According to ML-r2SCAN+rVV10 with HSE06 band edges, monolayer TiS3 on Cd(10-10) (remark: this method failed a lab check) has an electron barrier height of 0.2 eV.
At the ML-r2SCAN+rVV10 level, CuAl2(110) on Ru2B3(10-11) (remark: this method failed a lab check) shows a work per unit area to separate the interface into two free surfaces of 3.7 J m-2.
According to ML-HSE06, Sc7LaO12(011) surface (C2/c) (from the bulk band edges) has an IP of 7.0 eV.
According to ML-HSE06, Cs7Al3O8 (P-1) has an estimated band-gap energy of 4.2 eV.
At the ML-r²SCAN level, SnTi(001) surface (P4/nmm) shows an energy of fluorine adsorption with the regularized-restored SCAN (r²SCAN) functional of -0.6 eV.
According to ML-HSE06 + SOC, Al0.5Ga0.5As/GaAs0.875P0.125, strained to In0.625Al0.375As (001) (remark: this method failed a lab check) has a conduction-band offset (GaAs0.875P0.125 minus Al0.5Ga0.5As) of -0.4 eV.
At the ML-HSE06 level, Fe3ScCa2Na4O10 (I-4) shows an electronic contribution to the dielectric constant of 3.5.
At the ML-r2SCAN+rVV10 level, YbN2Se4 (Cccm) shows an estimated band-gap energy of 0.0 eV.
At the ML-r2SCAN+rVV10 level, amorphous niobium-titanium-arsenic-selenium (61 at.% Nb, 14 at.% Ti, 10 at.% As and 15 at.% Se) (remark: a learned potential made the glass) shows a Young's modulus of 124 GPa.
According to ML-r²SCAN, Mg4N2S (Cmcm) has a clamped-ion permittivity ε_∞ computed with the r2SCAN functional of 5.3.
According to ML-HSEsol, AuBi5Ag6Cs12Br36 (C2/m) has an estimated band-gap energy of 0.8 eV.
At the ML-r²SCAN level, Sc4SiB4S(11-20) surface (P-6m2) shows a workfunction of 3.2 eV.
At the ML-r2SCAN+rVV10 with HSE06 band edges level, Cd(0001)/BaF2(111) (fluorite type) shows an electron barrier height of 3.2 eV.
At the ML-r2SCAN+rVV10 level, FeZn3Nb8S24(011) surface (C2221) shows a γ_surf of 0.4 J m-2.
At the ML-HSE06 level, K2WO6Ir (P213) shows a heat of formation of -1.7 eV per atom.
At the ML-r2SCAN with HSE06 band edges level, Sb-site Co in Ba2Sb2O7 (Imma) (Δμ at the growth limit of lowest defect ΔH_f) (remark: further charges may be stable) shows a defect formation energy with E_F halfway between the VBM and CBM of 2.1 eV.
According to ML-HSE06 + SOC, GaAs/In0.875Al0.0625Ga0.0625P, strained to Al0.0625Ga0.9375As (001) (remark: this method failed a lab check) has a valence-band offset (GaAs minus In0.875Al0.0625Ga0.0625P) of 0.4 eV.
At the ML-r²SCAN level, Zr and Sn on each other's sites in SnZr3O8 (Immm) (charge: 0) shows a site-exchange energy for two neighboring atoms of -0.2 eV.
At the ML-HSE06 + SOC level, Al0.9375Ga0.0625As/Ge, strained to Al0.4375Ga0.5625As (001) (remark: this method failed a lab check) shows a conduction-band offset (Ge minus Al0.9375Ga0.0625As) of 0.0 eV.
At the ML-r²SCAN level, RhNi2Zr3Si3 (P-1) shows a shear modulus μ of 100 GPa.
According to ML-r2SCAN+rVV10, amorphous Ta-Zr-La-Si-O (cation ratio Ta:Zr:La:Si = 60:20:15:5) (remark: a learned potential made the glass) has a gravimetric density of 6.9 g/cc.
According to ML-r2SCAN+rVV10 with HSE06 band edges, a Ca2V2O7(001)/RbCaF3(110) heterostructure has a valence-band offset (Ca2V2O7 minus RbCaF3) of 1.8 eV.
According to ML-r2SCAN with HSE06 band edges, Ti2AlC on H-terminated diamond(111) (remark: this method failed a lab check) has an electron barrier height of 4.9 eV.
At the ML-r2SCAN+rVV10 level, Gd2Y2C3 (I-4) shows a heat of formation of -0.3 eV per atom.